Estimates from a network trained on simulations

Formula & Space group & Method & Surface energy [J/m²] \\
\hline
(11-1)-oriented NaSc3Ta5HN6 surface & No. 8 & ML-DFT-r2SCAN & 1.84 \\
(115)-oriented Ba2IrSnN surface & No. 123 & ML-DFT-PBEsol & 0.66 \\
(11-1)-oriented CsTlHgSiTe4 surface & No. 15 & ML-DFT-r2SCAN & 0.13 \\
(103)-oriented SrPbI4 surface & No. 88 & ML-DFT-r2SCAN & 0.17 \\